CuPN2 (space group I-42d, No. 122); ML-r²SCAN; maximum effective transverse piezoelectric coefficient e_31,f 0.200 C m⁻²
GaTa4B10 (space group F-43m, No. 216); ML-r²SCAN; stiffness coefficient c12 165 GPa